Surrogate-model predictions

estimated HSE06 predicts that Ni at an interstitial site and As substituting for Hf side by side in m-HfO2 (remark: shallow levels aren't counted) has a transition level for +3/+2 relative to the VBM of 2 eV. ML-predicted HSE06 gives arsenic in place of one silicon atom paired with platinum at a carbon site in 4H-SiC (remark: shallow levels aren't counted) a +1/0 level, VBM-referenced of 1.69 eV. ML-HSE gives a defect pair of a carbon dopant on a silicon site and interstitial vanadium in low quartz (silica) (remark: shallow levels aren't counted) a transition level above valence band (+1/0) of 5.01 eV. ML-HSE06 predicts that the Be_Al-Fe_Al pair in θ-Al2O3 (remark: shallow levels aren't counted) has a position of the 0/-1 level above the VBM of 1.48 eV. ML-estimated HSE06 predicts that a nearest-neighbor pair of Y in place of one Al atom and a Sb atom occupying an Al site in wurtzite AlN (P63mc) (remark: shallow levels aren't counted) has a location of ε(0/-1) above the valence band edge of 5.21 eV. estimated HSE06 predicts that a complex of N at an O site and a Co interstitial in zincite (ZnO) (remark: shallow levels aren't counted) has a +1/0 ionization level above the VBM of 1.83 eV. ML-HSE06 gives an iron atom occupying a gallium site paired with an extra, interstitial fluorine atom in β-Ga2O3 (C2/m) (remark: shallow levels aren't counted) a 0/-1 level relative to the VBM of 1.53 eV. ML-estimated HSE06 predicts that Se occupying one O site paired with the Hf monovacancy at nearest-neighbour distance in HfZrO4 (Pc) (an ordered alloy) (remark: shallow levels aren't counted) has a thermodynamic charge transition level (+2/0) from the valence band of 1.97 eV.